Estimates, from a fitted model

The standard ML-estimated elastic constant C11 of Ge3H3O6Sc is 64 gigapascals.
The standard ML-estimated elastic constant C11 of rubidium strontium fluoride is 91 gigapascals.